# Machine-learning estimates (not calculations)

Compound & Space group & Case & Theory & Remark & Result \\
\hline
Be$_{3}$Si/a-Al$_{2}$O$_{3}$ stack & - & - & ML-r2SCAN & a learned potential made the glass & unrelaxed W$_{sep}$ 2.4 J/m^2 \\
Ba$_{5}$Sb$_{2}$O$_{11}$ & #15 & - & ML-r2SCAN & - & CBM effective mass 1.0 m₀ \\
Co(0001) deposited on Mo$_{2}$N(100) & - & - & ML-r2SCAN+rVV10 & this method failed a lab check & work of separation 3.7 J/m^2 \\
Nb(110) deposited on Mg$_{2}$SiO$_{4}$(100) & - & - & ML-r2SCAN+rVV10 & this method failed a lab check & work of separation 1.2 J/m^2 \\
NbBiTeO$_{6}$ (1 1 0) surface & #14 & - & ML-r2SCAN & - & surface energy γ 0.6 J/m^2 \\
a-B$_{98}$H$_{2}$ (ρ = 2.243 g/cm³) & - & - & ML-r2SCAN+rVV10 & a learned potential made the glass & Young's modulus 310 GPa \\
Nd$_{4}$Zn$_{3}$Ga intermetallic & #166 & (10-14)-oriented surface & ML-r2SCAN+rVV10 & - & surface energy γ 1.2 J/m^2 \\
a-Si$_{0.84}$Mg$_{0.16}$O$_{1.528}$N$_{0.208}$ & - & - & ML-r2SCAN & a learned potential made the glass & estimated electronic gap counting tail states 3.9 eV \\
Na2Cr3Pd4Rh5 & Cccm & (010) surface & ML-r2SCAN & - & surface energy γ 0.6 J/m^2 \\
MnGaTaS$_{6}$ (manganese gallium tantalum sulfide) & #1 & - & ML-HSE06 & - & estimated bandgap 0.8 eV \\
amorphous In57Zn24Cu19 oxide & - & - & ML-r2SCAN+rVV10 & a learned potential made the glass & Young's modulus 101 GPa \\
amorphous Si19Fe67Y14 & - & - & ML-r2SCAN & a learned potential made the glass & mass density 6.3 g/cm3 \\
FeOSi & Pnma & (112) surface & ML-r2SCAN & - & WF 4.5 eV \\
BaLa$_{2}$MnSe$_{5}$ (barium lanthanum manganese selenide) & #140 & interstitial Se & ML-r2SCAN+rVV10 with HSE06 band edges & further charges may be stable & (0/+) level relative to the valence band maximum 0.4 eV \\
Sr$_{2}$MgAg$_{4}$In$_{3}$ intermetallic & #194 & - & ML-r2SCAN & - & modulus of rigidity (G) 15 GPa \\
Fd-3m TiW(110) [bcc (110)] on I41/amd TbPO4(110) & - & - & ML-r2SCAN+rVV10 & this method failed a lab check & work of separation 1.4 J/m^2 \\
Pnma SrGd2O4(001) on P-3m1 Ba5Nb4O15(0001) & - & - & ML-r2SCAN+rVV10 with HSE06 band edges & 4f levels left out & ΔE$_{v}$ (SrGd$_{2}$O$_{4}$ relative to Ba$_{5}$Nb$_{4}$O$_{15}$) 1.0 eV \\
NaMgAs (sodium magnesium arsenide) & #194 & - & ML-r2SCAN & - & r2SCAN electronic dielectric constant 7.1 \\
Mg$_{2}$La/Si(110) metal-semiconductor junction & - & - & ML-r2SCAN & - & areal energy density of the interface -0.2 J/m^2 \\
KYSe$_{2}$O$_{6}$ & #62 & at 300 K & ML-r2SCAN & - & isotopically pure lattice thermal conductivity 1.0 W/(m·K) \\
Hg$_{2}$NaO$_{2}$Br & #180 & - & ML-HSE06 & - & high-frequency dielectric constant 4.0 \\
CoMn on amorphous HfO2 & - & - & ML-r2SCAN & a learned potential made the glass; this method failed a lab check & effective gate work function φ$_{m}$,eff 4.2 eV \\
Al$_{4}$BeSbSe$_{8}$ & #119 & - & ML-r2SCAN and r2SCAN+rVV10 & - & total (electronic + ionic) dielectric constant 12 \\
two-layer SbFe$_{2}$Te$_{2}$ slab & - & - & ML-r2SCAN+rVV10 & this method failed a lab check & work of separation 0.37 J/m^2 \\
NaNiInCl6 & P312 & - & ML-r2SCAN+U+rVV10 & - & estimated bandgap 3.5 eV \\
In$_{15}$ZnAs$_{15}$Te & #8 & - & ML-r2SCAN & - & r2SCAN electronic dielectric constant 13 \\
MgBAsS$_{5}$ & #14 & - & ML-r2SCAN & - & r2SCAN electronic dielectric constant 4.9 \\
Hf5C2 & C2/c & (22-1) surface & ML-r2SCAN & - & surface energy γ 2.2 J/m^2 \\
ScNGe & #139 & - & ML-r2SCAN & - & formation energy -1.1 eV per atom \\
Pt$_{2}$CuPd intermetallic & #62 & (1 1 2)-oriented surface & ML-RPBE & - & ΔE$_{ads}$(OH) at the RPBE level 0.6 eV \\
SrCa6LaV & Fmmm & - & ML-r2SCAN+rVV10 & - & formation energy 0.1 eV per atom \\
LiHCO$_{3}$ & #2 & O monovacancy & ML-r2SCAN+rVV10 with HSE06 band edges & further charges may be stable & (0/+) level relative to the valence band maximum 2.2 eV \\